Learned estimates of DFT results for materials that may not exist (not simulated directly).

Q: What does ML-r2SCAN give for the Hf₂Ba₂N₃(311̄) surface [C2/m, #12]?
A: The work function φ is 2.29 eV.

Task: estimate the ML-r2SCAN+rVV10 with HSE06 band edges result for cubic strontium telluride (100) on cubic zinc sulfide (110).
Answer: band offset VBM(SrTe) − VBM(ZnS) 1.23 eV

Task: estimate the ML-PBEsol result for V3Si2As2Ir2 [P4/nmm].
Answer: modulus of rigidity 88 GPa

Q: What does ML-HSE06 give for Zr₂PbBaO₆ [R3, #146]?
A: The estimated energy band gap is 4.55 eV.

Q: What does ML-HSE06 give for the (101) surface of Li4Be6In3Ag5Te15 [I-42m] (from the bulk band edges)?
A: The ionization potential (IP) is 5.42 eV.

Q: What does ML-r2SCAN give for In₂Ni₉Eu [P4/mbm, #127]?
A: The bulk modulus B0 is 146 GPa.

Q: What does ML-r2SCAN give for the Th₂NaRb₃S₆(131) surface [C2/m, #12]?
A: The ionization potential (IP) is 4.78 eV.

Task: estimate the ML-r2SCAN result for La in Ag at 700 K.
Answer: free energy of grain boundary segregation -0.91 eV

Task: estimate the ML-r2SCAN result for ZnAg₂PoO₄ [P1, #1].
Answer: static dielectric constant 14.1

Task: estimate the ML-r2SCAN result for the V_N⁰ defect in Hf₃N₄ [C2/c, #15] (N-rich).
Answer: formation enthalpy 3.53 eV

Task: estimate the ML-r2SCAN+rVV10 result for amorphous Ga45Ca28Sn27 oxide (remark: a learned potential made the glass).
Answer: density 5.06 g/cc

Task: estimate the ML-HSE06 result for the F_O defect in AlInAg₂O₄ [P3̄m1, #164] (remark: further charges may be stable).
Answer: E(+/0) - E_VBM 1.96 eV